Formula, Space group, Method, Formation enthalpy [eV per atom]
tetragonal BaCa2RhRu, P4/mmm, ML-DFT (r2SCAN), -0.1
monoclinic BaBeSbTe4, P2/c, ML-DFT (r2SCAN), -0.7
orthorhombic SrCaPd2Al4, Amm2, ML-DFT (r2SCAN), -0.7
Ca3PdAl3Si2, P-62m, ML-DFT (r2SCAN), -0.6
tetragonal Ga2Si2Bi3Sb12Pd3Au2, P4/mmm, ML-DFT (r2SCAN), -0.1
rhombohedral Ba4VSb3O12, R-3m, ML-revTPSS, -2.3
BaLuHO2, P31, ML-r2SCAN+U+rVV10, -2.8
rhombohedral NiPt2Sn4, R-3m, ML-DFT (r2SCAN), -0.4